Approximate values from a learned model for materials that may not exist

When a Ba₀.₅Pb₀.₅Hf₀.₇₅Sn₀.₂₅O₃/BiAlO₃ heterostructure, coherently strained to (001)-oriented SrTiO₃ is calculated with an ML model of a dielectric-dependent hybrid+SOC (remark: this method failed a lab check), the valence band lineup (first layer measured from the second layer) is -0.07 eV.

We ran an ML model of a dielectric-dependent hybrid+SOC on a BaHf₀.₂₅Sn₀.₇₅O₃/BaSnO₃ heterostructure, coherently strained to (001)-oriented LaInO₃ (remark: this method failed a lab check) and found that its valence band lineup (first layer measured from the second layer) is -0.03 eV.

When a LaAlO₃/K₀.₅Na₀.₅Ta₀.₅Sb₀.₅O₃ heterostructure, coherently strained to (001)-oriented Ba₀.₅Sr₀.₅TiO₃ is calculated with an ML model of a dielectric-dependent hybrid+SOC (remark: this method failed a lab check), the valence band lineup (first layer measured from the second layer) is 0.54 eV.

We ran an ML model of a dielectric-dependent hybrid+SOC on a KTaO₃/Ba₀.₅Sr₀.₅Hf₀.₂₅Ti₀.₇₅O₃ heterostructure, coherently strained to (001)-oriented Ba₀.₅Pb₀.₅TiO₃ (remark: this method failed a lab check) and found that its valence band lineup (first layer measured from the second layer) is -0.24 eV.

When a β-(In₀.₂₅Ga₀.₇₅)₂O₃/β-Al₀.₂₅In₀.₅Ga₁.₂₅O₃ heterostructure, coherently strained to (010)-oriented β-Al₀.₂₅In₀.₂₅Ga₁.₅O₃ is calculated with an ML model of a dielectric-dependent hybrid+SOC (remark: this method failed a lab check), the valence band lineup (first layer measured from the second layer) is -0.09 eV.

We ran an ML model of a dielectric-dependent hybrid+SOC on a La₀.₅Bi₀.₅Sc₀.₅Y₀.₅O₃/Sr₀.₅Ca₀.₅HfO₃ heterostructure, coherently strained to (001)-oriented PbZr₀.₇₅Ti₀.₂₅O₃ (remark: this method failed a lab check) and found that its valence band lineup (first layer measured from the second layer) is 1.18 eV.

When CaSn0.25Ti0.75O3/Y0.5Bi0.5ScO3 on PbHf0.25Ti0.75O3(001) is calculated with an ML model of a dielectric-dependent hybrid+SOC (remark: this method failed a lab check), the valence band lineup (first layer measured from the second layer) is -1.19 eV.

We ran an ML model of a dielectric-dependent hybrid+SOC on a LaGaO₃/SrSnO₃ heterostructure, coherently strained to (001)-oriented NaTa₀.₅Sb₀.₅O₃ (remark: this method failed a lab check) and found that its valence band lineup (first layer measured from the second layer) is 0.68 eV.